A machine-learned model estimated all of the following values to approximate the stated functional; they are not calculations or measurements. Some random noise has been added.

With exchange and correlation described by estimated HSE06, the neutral-pair binding energy (positive when the pair is more stable than its separate neutral parts) for the nearest-neighbour pair of a single Nb atom replacing Cd and one P atom in place of a host Cd atom in zinc-blende CdTe is 0.8 eV.
Going by estimated HSE06, the pairing energy (isolated neutral defects minus neutral pair, positive if bound) for the Si-on-O substitution directly beside the Ru_i defect in bixbyite Sc2O3 should be 3.93 eV.
The estimated HSE06 value of the complex binding energy (sum of the two neutral formation energies minus that of the neutral pair) for the nearest-neighbour pair of the O monovacancy and interstitial W in CeO2 is 0.77 eV.
Based on estimated HSE06, the pair binding energy (energy of the isolated neutral defects minus that of the neutral pair) for a single S atom replacing Se next to Ga at a site normally held by Zn in ZnSe (F-43m) is estimated at 0.8 eV.
For a complex of the H_i defect and an interstitial Ru atom at nearest-neighbour separation in zinc-blende ZnSe, estimated HSE06 gives the pair binding energy (neutral charge states, negative if unbound) as 1.8 eV.
Density functional theory with estimated HSE06 puts the pair stabilization energy (energy saved by combining two neutral defects into a neutral complex) for Nb occupying one W site as a nearest neighbour of Ag at an interstitial site in bulk 2H-WSe2 at 1.30 eV.
